## Zn2GaPN4 (I-4), Ag on Zn's site
ML-r²SCAN with HSE06 band edges results
remark: further charges may be stable
trap level Et − Ev (0/-1): 1.52 eV

## ZnSnP2 (I-42d), Sb on Sn's site
ML-r²SCAN with HSE06 band edges results
remark: further charges may be stable
trap level Et − Ev (0/-1): 1.59 eV

## triclinic ZnIn2TeSe3 (#1), Li_Zn
ML-HSE06 results
remark: further charges may be stable
trap level Et − Ev (0/-1): 0.12 eV

## double perovskite Sr2ScSbO6 (#14), Si_Sb
ML-HSE06 results
remark: further charges may be stable
trap level Et − Ev (0/-1): 1.11 eV

## cubic Y2O3 (#206), V_O
ML-r²SCAN with HSE06 band edges results
remark: further charges may be stable
trap level Et − Ev (0/-1): 5.37 eV

## MgV2O6 (C2/m), interstitial V
ML-r²SCAN with HSE06 band edges results
remark: further charges may be stable
trap level Et − Ev (0/-1): 3.33 eV

## triclinic ZnIn2Se2S2 (#1), Mg_In
ML-r²SCAN+rVV10 with HSE06 band edges results
remark: further charges may be stable
trap level Et − Ev (0/-1): 0.36 eV

## monoclinic Ga4Al2O9 (#14), Mg_Ga
ML-DD-RSH-CAM results
remark: further charges may be stable
trap level Et − Ev (0/-1): 2.21 eV

## orthorhombic Cd2ZnSe3 (#44), N_Se
ML-r²SCAN+rVV10 with HSE06 band edges results
remark: further charges may be stable
trap level Et − Ev (0/-1): 0.09 eV

## trigonal PuTiSeS3 (#163), Pu_Ti
ML-HSE06 results
remark: further charges may be stable
trap level Et − Ev (0/-1): 0.32 eV

## LaFeGe4P6 (P1), Fe on Ge's site
ML-r²SCAN with HSE06 band edges results
remark: further charges may be stable
trap level Et − Ev (0/-1): 0.56 eV

## orthorhombic Al3O4I (#51), N_O
ML-r²SCAN with HSE06 band edges results
remark: further charges may be stable
trap level Et − Ev (0/-1): 0.88 eV

## triclinic Ca2TiSnSi2O10 (#2), Li_Ca
ML-DD-RSH-CAM results
remark: further charges may be stable
trap level Et − Ev (0/-1): 2.44 eV

## Mg3Si3B2N8 (P63/m), Fe on Si's site
ML-r²SCAN with HSE06 band edges results
remark: further charges may be stable
trap level Et − Ev (0/-1): 1.65 eV

## arsenopyrite (FeAsS), N_S
ML-r²SCAN with HSE06 band edges results
remark: further charges may be stable
trap level Et − Ev (0/-1): 0.86 eV

## triclinic Ba8HfTi7N16 (#2), Al_Ti
ML-r²SCAN with HSE06 band edges results
remark: further charges may be stable
trap level Et − Ev (0/-1): 0.49 eV

## rhombohedral MgAl2S4 (#166), K_Mg
ML-r²SCAN+rVV10 with HSE06 band edges results
remark: further charges may be stable
trap level Et − Ev (0/-1): 0.90 eV

## rhombohedral ZnGaAsS (#160), C_As
ML-HSE06 results
remark: further charges may be stable
trap level Et − Ev (0/-1): 0.02 eV

## SrScF5 (C2/c), Zr on Sc's site
ML-HSE06 results
remark: further charges may be stable
trap level Et − Ev (0/-1): 8.56 eV

## monoclinic Be2Sn2As3P (#5), Al_Sn
ML-r²SCAN with HSE06 band edges results
remark: further charges may be stable
trap level Et − Ev (0/-1): 0.01 eV

## monoclinic Mg5ZnO6 (#12), Mo_Mg
ML-r²SCAN with HSE06 band edges results
remark: further charges may be stable
trap level Et − Ev (0/-1): 5.19 eV

## tetragonal Cu2BeSiSe4 (#121), N_Si
ML-r²SCAN with HSE06 band edges results
remark: further charges may be stable
trap level Et − Ev (0/-1): 0.53 eV

## monoclinic Zn2Ge2SbAs3 (#5), Nd_Zn
ML-r²SCAN with HSE06 band edges results
remark: further charges may be stable; 4f levels left out
trap level Et − Ev (0/-1): 0.83 eV

## Nb2Zn6Cu2S9 (P21), interstitial S
ML-r²SCAN with HSE06 band edges results
remark: further charges may be stable
trap level Et − Ev (0/-1): 0.94 eV